formula, symmetry, theory, m_h [m0]
RaPdTeO6, "P-31c, #163", ML-r²SCAN, 4.5
BaH4I2O10·2H2O, "C2/c, #15", ML-r²SCAN, 14.2